Estimated by a model fitted to DFT

{"formula": "orthorhombic Hf3AlN(010)/bcc W(110) interface", "xc": "estimated r2SCAN+rVV10", "work of separation [J/m²]": 5.2}
{"formula": "orthorhombic BaPbO3(121)/cubic CsCl(110) interface", "xc": "estimated r2SCAN+rVV10", "work of separation [J/m²]": 0.5}
{"formula": "Pnma TiSi(210) on Pm-3m ZrRu(100)", "xc": "estimated r2SCAN+rVV10", "work of separation [J/m²]": 4.1}
{"formula": "Pbam Ti9Se2(100) on Fm-3m Al(100)", "xc": "estimated r2SCAN+rVV10", "work of separation [J/m²]": 3.5}
{"formula": "orthorhombic PtGe(101)/hexagonal MoTe2(0001) interface", "xc": "estimated r2SCAN+rVV10", "remark": "this method failed a lab check: work of separation", "work of separation [J/m²]": 0.7}
{"formula": "hexagonal LaCu2(10-10)/cubic BaNbO3(100) interface", "xc": "estimated r2SCAN+rVV10", "work of separation [J/m²]": 2.5}
{"formula": "rhombohedral RbSmO2(0001)/xenotime TbPO4(100) interface", "xc": "estimated r2SCAN+rVV10", "work of separation [J/m²]": 0.5}
{"formula": "Hf(0001)/TaN-terminated Ta2N(−12−11) (ε-Fe2N structure) interface", "xc": "estimated r2SCAN+rVV10", "remark": "this method has passed no lab check, and failed one on pairs that react", "work of separation [J/m²]": 4.5}
{"formula": "fcc Pd(110)/L10 MnPt(001) interface", "xc": "estimated r2SCAN+rVV10", "work of separation [J/m²]": 4.4}
{"formula": "orthorhombic ZrSi(010)/fcc Pt(110) interface", "xc": "estimated r2SCAN+rVV10", "work of separation [J/m²]": 4.5}
{"formula": "rhombohedral RbHoSe2(10-14)/cubic ZnS(110) interface", "xc": "estimated r2SCAN+rVV10", "work of separation [J/m²]": 0.4}
{"formula": "Fm-3m Al(100) on Fm-3m Ca(111)", "xc": "estimated r2SCAN+rVV10", "work of separation [J/m²]": 1.7}